crystal  space group  functional  remark  estimated band gap [eV]
Lu3Be12Zn3Ge4Se25  Fdd2  ML-HSE06  -  0.23
Tl$_{3}$PdH$_{6}$  Pnma, #62  ML-HSE06  -  0.06
AgPdF$_{4}$  P2$_{1}$/c, #14  ML-HSE06  -  1.46
InSi$_{4}$Te$_{2}$S$_{13}$  P$\bar{1}$, #2  ML-HSE06  -  0.86
GaAg6HgI7  C2/m  ML-HSE06  -  2.02
PdLi$_{2}$S$_{4}$  Fd$\bar{3}$m, #227  ML-HSE06  -  0.00
CdCaSeS  R3m  ML-G0W0 with spin-orbit coupling  -  2.95
C$_{5}$H$_{8}$B$_{2}$O$_{3}$  P$\bar{1}$, #2  ML-HSE06  -  5.62
Ba4Pd2SiO8  Immm  ML-HSE06  -  1.86
LaF$_{3}$ (lanthanum(III) fluoride)  P6$_{3}$/mmc, #194  ML-HSE06  -  9.33
Mg$_{6}$ZnCoO$_{8}$  P4/mmm, #123  ML-HSE06  -  4.29
Ho$_{4}$Ca$_{3}$TiO$_{12}$  P$\bar{1}$, #2  ML-HSE06  4f levels left out  3.95
TlSr8Sc11Si24Se2  P-4  ML-HSE06  -  0.00
BiCuGe2S6  P-4  ML-HSE06  -  2.06
MnSb$_{2}$S$_{4}$  C2/m, #12  ML-HSE06  -  1.74
La$_{3}$Y$_{3}$Cr$_{2}$WN$_{12}$  P2$_{1}$/m, #11  ML-HSE06  -  2.21
Sc$_{4}$Mo$_{2}$C$_{3}$O$_{3}$  P$\bar{3}$m1, #164  ML-HSE06  -  0.00
Ba2RaS3  P-3m1  ML-HSE06  -  3.17
HfGe$_{4}$Au$_{4}$N$_{3}$  C2/m, #12  ML-HSE06  -  0.00
Rb$_{3}$YbNb$_{2}$S$_{6}$O$_{2}$  P1, #1  ML-HSE06  -  2.08
Ga$_{8}$ZnMg$_{2}$  Immm, #71  ML-HSE06  -  0.00
Li$_{3}$Ce$_{2}$NpS$_{6}$  C2/m, #12  ML-HSE06  -  1.83
Mg5S4Se  R-3m  ML-HSE06+D3  -  3.17
Cd$_{3}$Sn$_{4}$Ge$_{3}$Pb$_{2}$S$_{16}$  P2$_{1}$2$_{1}$2$_{1}$, #19  ML-DD-RSH-CAM with spin-orbit coupling  -  2.61